Predictions of a model fitted to DFT for materials that may not exist:

Au(111) [Fm-3m] on a Cs2S(001) [Pnma] substrate
functional: ML-r2SCAN+rVV10 with HSE06 band edges
remark: this method failed a lab check
Schottky barrier height for electrons: 2.28 eV

NdHg(110) [Pm-3m] on a MgSiN2(010) [Pna21] substrate
functional: ML-r2SCAN+rVV10 with HSE06 band edges
remark: this method failed a lab check; 4f levels left out
Schottky barrier height for electrons: 2.79 eV

LaGa2(0001) [P6/mmm] on a Bi2TeO6(110) [Cmce] substrate
functional: ML-r2SCAN+rVV10 with HSE06 band edges
remark: this method failed a lab check
Schottky barrier height for electrons: -0.10 eV

TaC(100) [Fm-3m] on a BaMg2As2(0001) [P-3m1] substrate
functional: ML-r2SCAN+rVV10 with HSE06 band edges
remark: this method failed a lab check
Schottky barrier height for electrons: 0.49 eV

Ta2C(10-10) [P-3m1] on a CaF2(111) [Fm-3m] substrate
functional: ML-r2SCAN+rVV10 with HSE06 band edges
remark: this method failed a lab check
Schottky barrier height for electrons: 2.39 eV

Mo2GaC(0001) [P63/mmc] on a GaSe(0001) [P63/mmc] substrate
functional: ML-r2SCAN+rVV10 with HSE06 band edges
remark: this method failed a lab check
Schottky barrier height for electrons: 0.85 eV

Pm-3m YZn(110) on F-43m CdSe(110)
functional: ML-r2SCAN+rVV10 with HSE06 band edges
remark: this method failed a lab check
Schottky barrier height for electrons: -0.37 eV

P-3m1 PtTe2(0001) on Fm-3m LiF(100)
functional: ML-r2SCAN+rVV10 with HSE06 band edges
remark: this method failed a lab check
Schottky barrier height for electrons: 5.58 eV

TaB2(0001) [P6/mmm] on an Ag3PSe4(010) [Pmn21] substrate
functional: ML-r2SCAN+rVV10 with HSE06 band edges
remark: this method failed a lab check
Schottky barrier height for electrons: 0.86 eV

Pm-3m RuAl(111) on P-3c1 Mg4Ta2O9(0001)
functional: ML-r2SCAN+rVV10 with HSE06 band edges
remark: this method failed a lab check
Schottky barrier height for electrons: 2.14 eV

Fm-3m Au(110) on P21/m TiS3(001)
functional: ML-r2SCAN+rVV10 with HSE06 band edges
remark: this method failed a lab check
Schottky barrier height for electrons: 0.20 eV

LaSe(100) [Fm-3m] on a MoTe2(0001) [P63/mmc] substrate
functional: ML-r2SCAN+rVV10 with HSE06 band edges
remark: this method failed a lab check
Schottky barrier height for electrons: 0.25 eV

HfC(100) [Fm-3m] on a Pb2ZrTiO6(110) [I4mm] [perovskite (100)] substrate
functional: ML-r2SCAN+rVV10 with HSE06 band edges
remark: this method failed a lab check
Schottky barrier height for electrons: 1.11 eV

Mo(110) [Im-3m] on an InP(111)B [F-43m] substrate
functional: ML-r2SCAN+rVV10 with HSE06 band edges
remark: this method failed a lab check
Schottky barrier height for electrons: 0.50 eV

AcH2(111) [Fm-3m] on a SrTe(100) [Fm-3m] substrate
functional: ML-r2SCAN+rVV10 with HSE06 band edges
remark: this method failed a lab check
Schottky barrier height for electrons: 0.05 eV

In(001) [I4/mmm] on a RbLaSe2(10-14) [R-3m] substrate, lattice match 2
functional: ML-r2SCAN+rVV10 with HSE06 band edges
remark: this method failed a lab check
Schottky barrier height for electrons: 0.92 eV